A fitted model's guesses for materials that may not exist (not first-principles results):

Task: estimate the ML-r²SCAN result for zirconium gallium carbide (Zr2GaC3) (space group C2/m).
Answer: shear modulus 113 GPa

Task: estimate the ML-r²SCAN result for gadolinium molybdenum oxide (Gd2Mo3O12) (space group C222).
Answer: shear modulus 29 GPa

Q: What does ML-r²SCAN+rVV10 give for Sc12SbAs4N7 (space group Cm)?
A: The shear modulus is 86 GPa.

Task: estimate the ML-r²SCAN result for Ba7La7B14Rh2O45 (space group R-3m).
Answer: shear modulus 40 GPa

Task: estimate the ML-r²SCAN result for Sc5ZnGa4 (space group P4/mmm).
Answer: shear modulus 41 GPa

Q: What does ML-r²SCAN give for silver magnesium nickel germanide (AgMgNi2Ge2) (space group P-3m1)?
A: The shear modulus is 36 GPa.

Q: What does ML-r²SCAN+rVV10 give for Mg2BeSb2Mo2O14 (space group P21)?
A: The shear modulus is 69 GPa.

Q: What does ML-r²SCAN+rVV10 give for strontium beryllium boride (SrBe2B) (space group C2/m)?
A: The shear modulus is 35 GPa.